Estimates, from a fitted model

For each compound: ML-estimated bulk modulus [GPa]; ML-estimated total thermal conductivity [W/(m K)]; ML-estimated average volume per atom [Å³]; ML-estimated nanoindentation hardness [HV]; ML-estimated coefficient of thermal expansion [10⁻⁶/K]
NdO₄: 80 2.2 13.5 373 18.9
Co0.4Ni0.6: 190 140 10.9 146 13.3
rubidium tribromide (Pnma): 8 0.44 35 35.0 50.3
HgKCl₃: 21 0.51 28 34.8 32.2
CdO₆Si₂V: 140 4.7 11.2 1145 7.0
TlRb₃F₄: 25 0.76 23 60 30.9
Cd₃H₂S₄: 32 1.8 20 129 11.3
LaAu3.8O0.2B4: 140 17 14.5 684 11.1
Nb₃Sn₀.₅₄Ge₀.₃₆: 170 10 18.0 715 8.6
LaReAs: 110 3.3 22 608 9.7
CrAs2: 120 6.4 16.1 725 11.8
Ga₂Te₂S: 38 1.8 28 280 10.4
RbBiW₂O₈: 73 1.4 14.5 433 11.3
YbAu6: 130 53 18.4 204 14.7
Tm₀.₅₁Dy₀.₄₉Al₂: 90 17 20 402 13.0
NaZn2NiF7 (Fd-3m): 80 2.1 11.7 278 16.2